Approximate values from a learned model (not calculations).

When a Zn3Ni gate electrode on amorphous SiO2 is calculated with ML-r2SCAN (remark: a learned potential made the glass; this method failed a lab check), the effective work function is 3.9 eV. When glassy Al0.36Ti0.24Y0.21B0.19O1.62 is calculated with ML-r2SCAN (remark: a learned potential made the glass), the ε(0) is 13. We ran ML-r2SCAN with HSE06 band edges on a H interstitial defect in LaY7O12 [C2/c, #15] (in the growth that favours it most) (remark: further charges may be stable) and found that its defect formation enthalpy with the Fermi energy at midgap is 0.9 eV. When RbCsAgF6 [Cm, #8] (at 300 K) is calculated with ML-r2SCAN, the lattice contribution to thermal conductivity in the isotopically pure limit is 0.7 W/(m K). When Al0.3125Ga0.6875As0.0625P0.9375/In0.25Ga0.75As0.5P0.5 on In0.3125Ga0.6875P(110) is calculated with ML-HSE06 + spin-orbit coupling (remark: this method failed a lab check), the CBO (In0.25Ga0.75As0.5P0.5 relative to Al0.3125Ga0.6875As0.0625P0.9375) is -0.1 eV. We ran ML-r2SCAN on Li2ReF6 [P4_2/mnm, #136] and found that its enthalpy of formation is -2.8 eV per atom. We ran ML-r2SCAN on glassy W0.75Ti0.25O2.75 (remark: a learned potential made the glass) and found that its ε(0) is 14. When the neutral Si vacancy in Ba4SiSb4 [P4_2/nmc, #137] (Si-rich) is calculated with ML-r2SCAN+rVV10, the defect formation enthalpy ΔHf is 1.6 eV.